The following values are all machine-learning estimates of the named functional's results, rather than calculations or measurements. Some random noise has been added.

Estimated binding energy E_b (neutral defects, positive means attraction) for the Cu-Be pair (Cu_i–Be_Ga) in CuAu-type GaInAs2 (an ordered alloy) (ML-HSE06): 1.0 eV.
As for a complex of a bromine dopant on an antimony site and interstitial sulfur in GaSb, the pair binding energy (> 0 is attractive) for neutral pair from neutral constituents with ML-HSE06 comes out at 1.8 eV.
Here the neutral-pair binding energy for substitutional Br on the Se site adjacent to the Bi-on-Mo substitution in monolayer MoSe2 is given by ML-HSE06 as about 1.64 eV.
Evaluating the E_bind (positive = bound) for neutral pair from neutral constituents for P on Ga's site next to Se on N's site in wurtzite GaN (P63mc) with ML-HSE06 gives 0.0 eV.
